These calculated values have been blurred a little, so none is exact.

The approximate HSE result for the complex binding energy (neutral pair from neutral constituents, isolated defects minus complex) of a pair made of a La substitutional on Hf and an interstitial H atom (La_Hf–H_i) in polar orthorhombic hafnium oxide (Pca2_1) is 4.9 eV.
For a system consisting of a pair made of a F substitutional on O and a Mg substitutional on Hf (F_O–Mg_Hf) in HZO (Pc, an ordered alloy) (remark: the host may rearrange around Mg_Hf(0)), the approximate HSE complex binding energy (neutral pair from neutral constituents, isolated defects minus complex) is 4.68 eV.
The table lists the approximate HSE complex binding energy (neutral pair from neutral constituents, isolated defects minus complex) for a pair made of a C substitutional on P and a Zn substitutional on In (C_P–Zn_In) in indium phosphide as about -0.1 eV.
Next is a pair made of a Ca substitutional on Ga and a Mg substitutional on Ga (Ca_Ga–Mg_Ga) in monoclinic gallium oxide, where approximate HSE puts the complex binding energy (neutral pair from neutral constituents, isolated defects minus complex) at about 0.01 eV.
Checked the approximate HSE complex binding energy (neutral pair from neutral constituents, isolated defects minus complex) for As on Si's site next to Se on Si's site in diamond cubic Si (Fd-3m) and got 0.93 eV.
Checked the approximate HSE complex binding energy (neutral pair from neutral constituents, isolated defects minus complex) for a pair made of a Ba substitutional on Hf and an interstitial H atom (Ba_Hf–H_i) in monoclinic hafnium oxide (P2_1/c) (remark: the host may rearrange around Ba_Hf(0)) and got about 4.2 eV.
What does approximate HSE give for the complex binding energy (neutral pair from neutral constituents, isolated defects minus complex) of a pair made of a Sn vacancy and an interstitial H atom (V_Sn–H_i) in α-tin monoxide (P4/nmm)? 2.4 eV.
We consider a pair made of an interstitial H atom and an interstitial H atom (H_i–H_i) in tetragonal tin monoxide, for which the approximate HSE complex binding energy (neutral pair from neutral constituents, isolated defects minus complex) is about 1.45 eV.
